Estimates for ideal, clean interfaces

| Formula | Theory | Remark | Separation work [J/m2] |
|---|---|---|---|
| Pbcn FeAl3Si2(001) on Cmcm HfGe2(010) | ML-estimated r²SCAN+rVV10 | - | 2.6 |
| Pm-3m TlBr(100) on P-3m1 CaMg2N2(0001) | ML-estimated r²SCAN+rVV10 | - | 0.3 |
| TiN(100) covered by TiSe(10-10) | ML-estimated r²SCAN+rVV10 | - | 0.7 |
| ZrS₃(001) covered by MgTe₂(110) | ML-estimated r²SCAN+rVV10 | - | 0.2 |
| LaGaO₃(100) covered by Zr(0001) | ML-estimated r²SCAN+rVV10 | this method failed a lab check: work of separation | 3.2 |
| NbB(001) covered by Dy(0001) | ML-estimated r²SCAN+rVV10 | - | 3.6 |
| Sc₃InN(110) covered by Nb₃Sn(110) | ML-estimated r²SCAN+rVV10 | - | 3 |
| Pm-3m BaSnO3(100) on I-42d CuAlTe2(110) | ML-estimated r²SCAN+rVV10 | - | 1.4 |